Surrogate-model predictions

We ran estimated r2SCAN+rVV10 on B2 HoRh(110)/cubic GaAs(110) (remark: this method failed a lab check: work of separation) and found that its ideal work of separation is 2.11 J m⁻².